Estimated by a model fitted to DFT

crystal, functional, remark, work of separation [J/m²]
I4/mcm Ni2B(101) on P-1 Mg2V2O7(001), ML-estimated r2SCAN+rVV10, this method failed a lab check: work of separation, 1.23
TaN(101̄0) (P6̄2m)/tetragonal Pd₄Se(001) interface, ML-estimated r2SCAN+rVV10, -, 3.78
P-31m Ta2N(10-10) on Pm-3m LaAlO3(110), ML-estimated r2SCAN+rVV10, this method failed a lab check: work of separation, 2.25
β′-TaRu(110)/monoclinic ZnWO₄(111) interface, ML-estimated r2SCAN+rVV10, this method failed a lab check: work of separation, 2.39
I4/mmm NbPd3(001) on C2/m Hf2Te(100), ML-estimated r2SCAN+rVV10, -, 2.87
Pm-3m TaIr3(110) on Fm-3m TaN(100), ML-estimated r2SCAN+rVV10, -, 4.01
cubic HoTl(111)/tetragonal MnGa(001) interface, ML-estimated r2SCAN+rVV10, -, 2.65
delafossite PtCoO₂(0001)/hexagonal Dy(0001) interface, ML-estimated r2SCAN+rVV10, -, 6.07
tetragonal Mo₃B₂(100)/orthorhombic Ag₃Sn(001) interface, ML-estimated r2SCAN+rVV10, -, 2.75
β′-TaRu(111)/cubic NiAl(110) interface, ML-estimated r2SCAN+rVV10, -, 4.17
Zr(0001) deposited on orthorhombic perovskite-structured NaTaO₃(001), ML-estimated r2SCAN+rVV10, this method failed a lab check: a work of adhesion's change between two substrates, 2.3
hexagonal Ti₂AlC(0001)/cubic ScPd₃(100) interface, ML-estimated r2SCAN+rVV10, -, 4.6
Heusler Co₂MnSn(111)/trigonal CaCd₂Sb₂(0001) interface, ML-estimated r2SCAN+rVV10, this method failed a lab check: work of separation, 2.09
cubic ScSb(100)/tetragonal Pt₃Ge(211) interface, ML-estimated r2SCAN+rVV10, -, 2.17
trigonal MgBr₂(0001)/cubic K₂PdCl₆(111) interface, ML-estimated r2SCAN+rVV10, -, 0.18
α-Pt₂Si(112)/hexagonal MoSe₂(0001) interface, ML-estimated r2SCAN+rVV10, this method failed a lab check: work of separation, 0.66